Estimates for ideal, clean interfaces

Task: estimate the estimated r2SCAN+rVV10 result for an orthorhombic Cu2SnTe3 (010)/tetragonal Cu2CdSiTe4 (103) stack (remark: this method failed a lab check: work of separation).
Answer: ideal work of separation 0.39 J m-2

Q: What does estimated r2SCAN+rVV10 give for P4/nmm SrTiN2(001) on Pnma InSbS3(001)?
A: The ideal work of separation is 0.71 J m-2.

Task: estimate the estimated r2SCAN+rVV10 result for a bct In (101)/hexagonal Cd (10-10) stack.
Answer: ideal work of separation 0.99 J m-2

Task: estimate the estimated r2SCAN+rVV10 result for a B2 NdHg (110)/FeB-type ZrGe (001) stack.
Answer: ideal work of separation 1.94 J m-2

Q: What does estimated r2SCAN+rVV10 give for an A15 Nb3Au (111)/rhombohedral Bi2Se3 (0001) stack (remark: this method failed a lab check: work of separation)?
A: The ideal work of separation is 2.81 J m-2.

Task: estimate the estimated r2SCAN+rVV10 result for an orthorhombic ScGe2 (021)/rhombohedral RbHoO2 (10-14) stack (remark: this method failed a lab check: work of separation).
Answer: ideal work of separation 0.7 J m-2

Q: What does estimated r2SCAN+rVV10 give for Pm-3m SrZrO3(100) on R-3m Ba3V2O8(0001)?
A: The ideal work of separation is 0.72 J m-2.

Task: estimate the estimated r2SCAN+rVV10 result for a tetragonal MgSiAs2 (101)/cubic GeTe (100) stack.
Answer: ideal work of separation 0.81 J m-2

Task: estimate the estimated r2SCAN+rVV10 result for Fm-3m YB12(110) on Fd-3m HfW2(110).
Answer: ideal work of separation 6.35 J m-2

Q: What does estimated r2SCAN+rVV10 give for an orthorhombic Y3Ge4 (001)/hexagonal PtSb (10-11) stack?
A: The ideal work of separation is 2.48 J m-2.

Q: What does estimated r2SCAN+rVV10 give for a cubic YMg (100)/L12-ordered CuAu3 (100) stack?
A: The ideal work of separation is 3.64 J m-2.

Task: estimate the estimated r2SCAN+rVV10 result for P-3m1 Co2AlSi2(11-20) on Pbcn AlTaO4(010) (remark: this method failed a lab check: work of separation).
Answer: ideal work of separation 1.28 J m-2

Q: What does estimated r2SCAN+rVV10 give for a hexagonal NiAs (10-10)/B2 TmTl (111) stack?
A: The ideal work of separation is 2.49 J m-2.

Q: What does estimated r2SCAN+rVV10 give for Ibam V6Si5(010) on P213 RuGe(100) (remark: this method failed a lab check: work of separation)?
A: The ideal work of separation is 3.47 J m-2.

Task: estimate the estimated r2SCAN+rVV10 result for Fd-3m HfMo2(111) on Fm-3m ZrB12(111).
Answer: ideal work of separation 7.84 J m-2

Q: What does estimated r2SCAN+rVV10 give for P63/mmc Zr2N2S(0001) on Fm-3m PbSe(100)?
A: The ideal work of separation is 0.63 J m-2.

Q: What does estimated r2SCAN+rVV10 give for a face-centered cubic Pd (110)/orthorhombic Y3Ge5 (011) stack?
A: The ideal work of separation is 3.95 J m-2.

Q: What does estimated r2SCAN+rVV10 give for a tetragonal Hf3Si2 (100)/cubic CoSi2 (110) stack?
A: The ideal work of separation is 3.94 J m-2.

Task: estimate the estimated r2SCAN+rVV10 result for Pb(001) on Nb2C(0001) (anti-CdI2 structure) (remark: this method has passed no lab check, and failed one on pairs that react).
Answer: ideal work of separation 2.56 J m-2

Q: What does estimated r2SCAN+rVV10 give for a cubic FeCo (110)/trigonal SnS2 (0001) stack (remark: this method failed a lab check: work of separation)?
A: The ideal work of separation is 2.33 J m-2.

Q: What does estimated r2SCAN+rVV10 give for a tetragonal Sn (100)/tetragonal PrSF (001) stack (remark: this method failed a lab check: work of separation)?
A: The ideal work of separation is 0.56 J m-2.

Q: What does estimated r2SCAN+rVV10 give for I-43d Y2C3(100) on Im-3m Ta(100)?
A: The ideal work of separation is 2.96 J m-2.

Q: What does estimated r2SCAN+rVV10 give for a cubic LaRh2 (100)/cubic MgPd (111) stack?
A: The ideal work of separation is 2.89 J m-2.

Q: What does estimated r2SCAN+rVV10 give for a face-centered cubic Rh (100)/tetragonal CuAu (101) stack?
A: The ideal work of separation is 3.58 J m-2.

Q: What does estimated r2SCAN+rVV10 give for a hexagonal NbSi2 (10-10)/tetragonal Mo5Si3 (100) stack?
A: The ideal work of separation is 4.35 J m-2.

Task: estimate the estimated r2SCAN+rVV10 result for a hexagonal YSi2 (10-11)/monoclinic ZrSe3 (001) stack (remark: this method failed a lab check: work of separation).
Answer: ideal work of separation 0.66 J m-2

Q: What does estimated r2SCAN+rVV10 give for a fluorite-type PtIn2 (111)/trigonal BaMg2P2 (0001) stack (remark: this method failed a lab check: work of separation)?
A: The ideal work of separation is 1.64 J m-2.

Task: estimate the estimated r2SCAN+rVV10 result for a bcc Cr (110)/cubic CdSe (100) stack (remark: this method failed a lab check: work of separation).
Answer: ideal work of separation 1.91 J m-2

Task: estimate the estimated r2SCAN+rVV10 result for a tetragonal MoO2 (100)/cubic GaP (110) stack (remark: this method failed a lab check: work of separation).
Answer: ideal work of separation 0.74 J m-2

Task: estimate the estimated r2SCAN+rVV10 result for P-6m2 LiPd(0001) on P6222 NbSi2(0001).
Answer: ideal work of separation 3.67 J m-2

Q: What does estimated r2SCAN+rVV10 give for a tetragonal Cu2HgSiTe4 (110)/monoclinic SrBi2O4 (100) stack?
A: The ideal work of separation is 0.38 J m-2.

Q: What does estimated r2SCAN+rVV10 give for a tetragonal AlInAs2 (100) [zincblende (110)]/cubic Sc4C3 (110) stack?
A: The ideal work of separation is 2.3 J m-2.